- Sb4TeSe5 (R-3m), vacancy on the selenium sublattice (V_{Se}), in the growth that favours it most: ML-r2SCAN+rVV10 with HSE06 band edges (remark: further charges may be stable) formation energy for EF in the middle of the band gap 0.97 eV
- BaYCuSe3 (Cmcm), lanthanum substitutional on barium (La_{Ba}), in the growth that favours it most: ML-r2SCAN+rVV10 with HSE06 band edges (remark: further charges may be stable) formation energy for EF in the middle of the band gap 0.25 eV
- BaCa(SiO3)2 (P21/m), Ca vacancy, in the growth that favours it most: ML-r2SCAN with HSE06 band edges (remark: further charges may be stable) formation energy for EF in the middle of the band gap 1.11 eV
- Bi10Te19 (P42/n), vacancy on the bismuth sublattice (V_{Bi}), in the growth that favours it most: ML-r2SCAN with HSE06 band edges (remark: further charges may be stable) formation energy for EF in the middle of the band gap 0.67 eV
- ScSbSe3 (P21/m), tellurium substitutional on antimony (Te_{Sb}), in the growth that favours it most: ML-r2SCAN+rVV10 with HSE06 band edges (remark: further charges may be stable) formation energy for EF in the middle of the band gap 0.56 eV
- Ag2CuPS4 (I-4), interstitial H: an ML model of the study of a defect (r2SCAN, against HSE06's band edges) (remark: further charges may be stable) defect formation energy E_f (EF at midgap, most favorable chemical potentials) 1.76 eV
- Sn3GeO8 (Immm), aluminum substitutional on germanium (Al_{Ge}): an ML model of the study of a defect (r2SCAN, against HSE06's band edges) (remark: further charges may be stable) defect formation energy E_f (EF at midgap, most favorable chemical potentials) 1.11 eV
- double perovskite Sr2DyNbO6, yttrium substitutional on dysprosium (Y_{Dy}), in the growth that favours it most: ML-r2SCAN with HSE06 band edges (remark: further charges may be stable) formation energy for EF in the middle of the band gap -0.05 eV
- MgGeO3 (Cmcm), chlorine substitutional on oxygen (Cl_{O}), in the growth that favours it most: ML-r2SCAN with HSE06 band edges (remark: further charges may be stable) formation energy for EF in the middle of the band gap 2.47 eV
- NaAlSn5 (P21), vacancy on the tin sublattice (V_{Sn}), in the growth that favours it most: ML-r2SCAN+rVV10 with HSE06 band edges (remark: further charges may be stable) formation energy for EF in the middle of the band gap 1.35 eV
- PdGeS3 (C2/m), V on Ge's site: an ML model of the study of a defect (r2SCAN+rVV10, against HSE06's band edges) (remark: further charges may be stable) defect formation energy E_f (EF at midgap, most favorable chemical potentials) 1.04 eV
- InGaAl2S4 (I422), vacancy on the aluminum sublattice (V_{Al}), in the growth that favours it most: ML-r2SCAN+rVV10 with HSE06 band edges (remark: further charges may be stable) formation energy for EF in the middle of the band gap 0.92 eV
- Ba2Al2O5 (Ima2), antisite barium on the aluminum sublattice (Ba_{Al}), in the growth that favours it most: ML-r2SCAN with HSE06 band edges (remark: further charges may be stable) formation energy for EF in the middle of the band gap 1.88 eV
- HfS3 (P21/m), nitrogen substitutional on sulfur (N_{S}), in the growth that favours it most: ML-r2SCAN+rVV10 with HSE06 band edges (remark: further charges may be stable) formation energy for EF in the middle of the band gap 2.64 eV
- Ba4Sb6O19 (I23), interstitial H, in the growth that favours it most: ML-r2SCAN with HSE06 band edges (remark: further charges may be stable) formation energy for EF in the middle of the band gap -0.78 eV
- Ag6GeO4(SO4) (I41/amd), gallium substitutional on germanium (Ga_{Ge}): an ML model of the study of a defect (r2SCAN, against HSE06's band edges) (remark: further charges may be stable) defect formation energy E_f (EF at midgap, most favorable chemical potentials) 1.12 eV
- K2ZrSi5O13 (P-1), vanadium substitutional on zirconium, in the growth that favours it most: ML-r2SCAN with HSE06 band edges (remark: further charges may be stable) formation energy for EF in the middle of the band gap 0.65 eV
- BaNi2ScO4F (I4/mcm), vacancy on the barium sublattice (V_{Ba}), in the growth that favours it most: ML-r2SCAN with HSE06 band edges (remark: further charges may be stable) formation energy for EF in the middle of the band gap 0.31 eV
- Sc2SeS2 (Immm), aluminum substitutional on scandium (Al_{Sc}), in the growth that favours it most: ML-r2SCAN with HSE06 band edges (remark: further charges may be stable) formation energy for EF in the middle of the band gap 0.55 eV
- FeTe2 (Pnnm), platinum substitutional on iron (Pt_{Fe}): an ML model of the study of a defect (r2SCAN, against HSE06's band edges) (remark: further charges may be stable) defect formation energy E_f (EF at midgap, most favorable chemical potentials) 0.99 eV
- Ag2HgSiTe2S2 (C2), N on Te's site, in the growth that favours it most: ML-r2SCAN with HSE06 band edges (remark: further charges may be stable) formation energy for EF in the middle of the band gap 3.27 eV
- CdMg4O5 (I-4m2), interstitial Cd, in the growth that favours it most: ML-r2SCAN with HSE06 band edges (remark: further charges may be stable) formation energy for EF in the middle of the band gap 3.91 eV
- Ga7Te10 (R32), fluorine substitutional on tellurium (F_{Te}): an ML model of the study of a defect (r2SCAN+rVV10, against HSE06's band edges) (remark: further charges may be stable) defect formation energy E_f (EF at midgap, most favorable chemical potentials) 1.47 eV
- Na5YO4 (Pmmn), O vacancy, in the growth that favours it most: ML-r2SCAN with HSE06 band edges (remark: further charges may be stable) formation energy for EF in the middle of the band gap -0.06 eV